Approximate values from a learned model for known or invented materials (not calculations):

Pb2(ClO3)(PO4) (P21/c, monoclinic)
functional: ML-r2SCAN
mean electron effective mass: 1.71 electron masses

(H3O)IO4 (P21/c, monoclinic)
functional: ML-r2SCAN+rVV10
mean electron effective mass: 1.18 electron masses

BeSi2B2 (I-42d, tetragonal)
functional: ML-HSE06 with spin-orbit coupling where it matters, over all directions
mean electron effective mass: 0.30 electron masses

YPSeS2 (Pna21, orthorhombic)
functional: ML-r2SCAN+rVV10
mean electron effective mass: 0.83 electron masses